Estimates, from a fitted model

# ML-estimated enthalpy of formation from the elements [eV/atom]
orthorhombic HClO₃ (P2₁2₁2₁), -0.29
NbGe, -0.48
K₄ZnH₆, -0.30
HoGaO₃, -3.14
Pt₀.₉₄₀₉Rh₀.₀₂₉₁S₂, -0.37
Ca₂Bi₂Sn₂O₉, -2.12
beryllium ferrite, -2.08
NbBi₂, -0.11
calcium hydride fluoride, -2.46
Rb₂TiC₂Cl₁₂, -1.21
TiTe₄V₄O₂₀, -1.95
GdCoO3, -2.59
orthorhombic AlMoP (Cmcm), -0.62
H₂O₂Pb, -1.02
trinickel diarsenide, -0.31
IrPb2, 0.01